Task: estimate the ML-r²SCAN result for a neutral V_Ag center in AgGaTe2 in Pna21, no. 33 (Ag-rich regime).
Answer: defect formation enthalpy ΔH_f 0.41 eV

Q: What does ML-r²SCAN give for a neutral V_Si center in Cr2Pt4Si in I4/mmm, no. 139 (Si-rich regime)?
A: The defect formation enthalpy ΔH_f is 2.57 eV.

Q: What does ML-r²SCAN give for a neutral V_O center in Sr2Lu2O5 in Cmcm, no. 63 (O-rich regime)?
A: The defect formation enthalpy ΔH_f is 6.77 eV.

Task: estimate the ML-r2SCAN+rVV10 result for a neutral Se vacancy in MgSe in Fm-3m (Se-rich).
Answer: defect formation enthalpy ΔH_f 4.41 eV

Q: What does ML-r²SCAN give for a neutral Al vacancy in Hf3Al3C5 in P63/mmc (Al-rich)?
A: The defect formation enthalpy ΔH_f is 2.77 eV.

Q: What does ML-r2SCAN+U give for a neutral V_Ti center in Ti5O4(AsO4)2 in C2, no. 5 (Ti-rich regime)?
A: The defect formation enthalpy ΔH_f is 5.35 eV.

Q: What does ML-r²SCAN give for a neutral V_Ge center in EuNi2Ge2 in I4/mmm, no. 139 (Ge-rich regime)?
A: The defect formation enthalpy ΔH_f is 2.36 eV.

Task: estimate the ML-r²SCAN result for a neutral V_In center in ordered AuIn0.5Al0.5O2 in P-3m1, no. 164 (In-rich regime).
Answer: defect formation enthalpy ΔH_f 5.13 eV

Q: What does ML-r²SCAN give for a neutral O vacancy in BiMg2O2(VO4) in Cmcm (O-rich)?
A: The defect formation enthalpy ΔH_f is 4.58 eV.

Task: estimate the ML-r2SCANh result for a neutral V_O center in ZnAlON in R3m, no. 160 (O-rich regime).
Answer: defect formation enthalpy ΔH_f 5.63 eV

Task: estimate the ML-r²SCAN result for a neutral Ga vacancy in FeGaO3 in Pnma (Ga-rich).
Answer: defect formation enthalpy ΔH_f 7.66 eV

Q: What does ML-r²SCAN give for a neutral V_Re center in Nb4Re3Ge3C4 in P4/m, no. 83 (Re-rich regime)?
A: The defect formation enthalpy ΔH_f is 1.39 eV.

Q: What does ML-r²SCAN give for a neutral O vacancy in Sr3Fe2O6 in I4/mmm (O-rich)?
A: The defect formation enthalpy ΔH_f is 4.24 eV.

Q: What does ML-r²SCAN give for a neutral V_Fe center in ThFeAl4 in Cmcm, no. 63 (Fe-rich regime)?
A: The defect formation enthalpy ΔH_f is 1.21 eV.

Q: What does ML-r2SCAN+rVV10 give for a neutral Te vacancy in CuSr4BiTe3 in P-3m1 (Te-rich)?
A: The defect formation enthalpy ΔH_f is 4.56 eV.

Task: estimate the ML-HSE06+D3 result for a neutral Se vacancy in Sr2SnSe3 in P-3m1 (Se-rich).
Answer: defect formation enthalpy ΔH_f 3.74 eV

Q: What does ML-r2SCAN+rVV10 give for a neutral V_S center in Cu2ZnGeS4 in I-4, no. 82 (S-rich regime)?
A: The defect formation enthalpy ΔH_f is 2.41 eV.

Q: What does ML-r2SCAN+rVV10 give for a neutral V_Ag center in orthorhombic AgInSe2 (Ag-rich regime)?
A: The defect formation enthalpy ΔH_f is 0.76 eV.

Task: estimate the ML-r2SCAN+U result for a neutral O vacancy in Rb2ScO4 in I4/mmm (O-rich).
Answer: defect formation enthalpy ΔH_f -0.45 eV

Task: estimate the ML-r²SCAN result for a neutral Ge vacancy in La2Au12Ge7 in P-6 (Ge-rich).
Answer: defect formation enthalpy ΔH_f 0.23 eV

Q: What does ML-r²SCAN give for a neutral V_Cs center in CsSc2SnTe2 in P-3m1, no. 164 (Cs-rich regime)?
A: The defect formation enthalpy ΔH_f is 1.87 eV.

Task: estimate the ML-r²SCAN result for a neutral S vacancy in SbIrS in P213 (S-rich).
Answer: defect formation enthalpy ΔH_f 3.76 eV

Q: What does ML-r²SCAN give for a neutral V_O center in Na7U5Si4O24 in P-1, no. 2 (O-rich regime)?
A: The defect formation enthalpy ΔH_f is 4.97 eV.

Task: estimate the ML-r²SCAN result for a neutral C vacancy in NbCrRuRhC in R-3m (C-rich).
Answer: defect formation enthalpy ΔH_f 1.16 eV